Surrogate-model predictions for known or invented materials

compound & space group & theory & colour CIELAB (L*) \\
\hline
Ca2Y2MnAlGe8Pt6 & P3m1 & ML-r²SCAN & 73.9 \\
Ba2Pd3PtAs4 & P-4m2 & ML-r²SCAN & 71.8 \\
BaGa$_4$Pt$_{11}$Au & #129 & ML-r²SCAN & 81.6 \\
SrRh$_4$B$_4$ & #86 & ML-r²SCAN & 75.8 \\
Sr$_2$Co$_5$B$_2$ & #166 & ML-r²SCAN & 74.1 \\
Ba$_4$GeSb & #62 & ML-r²SCAN & 66.9 \\
B$_2$ScNiN & #123 & ML-r²SCAN & 70.7 \\
CoPt$_2$Zn$_6$ & #12 & ML-r²SCAN & 82.5 \\
BaIrHf$_2$Ga & #123 & ML-r²SCAN & 73.5 \\
Zr$_8$C$_3$N & #166 & ML-r²SCAN & 72.2 \\
Sr$_3$Y$_2$Sn$_2$ & #71 & ML-r²SCAN & 73.0 \\
Zr$_6$Hf$_2$As & #38 & ML-r²SCAN & 81.2 \\
Nb$_4$AlN$_2$Ge & #187 & ML-r²SCAN & 77.5 \\
PtYAu$_2$Sn$_2$ & #164 & ML-r²SCAN & 79.6 \\
Na4Co3Au & Pmm2 & ML-r²SCAN & 75.7 \\
BaSc5Zn6 & Cmmm & ML-r²SCAN & 75.8 \\
Al4CuTe7 & P-3m1 & ML-r2SCAN+rVV10 & 59.9 \\
Sb$_3$NiAl$_8$ & #147 & ML-r²SCAN & 82.5 \\
Y$_3$Ag$_4$Zn$_4$ & #71 & ML-r²SCAN & 85.0 \\
Sr2Ag5As4 & Fmmm & ML-r²SCAN & 70.7 \\
Sc$_6$PSb$_5$ & #12 & ML-r²SCAN & 71.5 \\
Hf$_2$C & #166 & ML-r2SCAN+rVV10 & 72.3 \\
Zr$_6$PtBi$_2$ & #189 & ML-r²SCAN & 77.6 \\
Ba$_2$RhZn$_2$ & #12 & ML-r²SCAN & 77.4 \\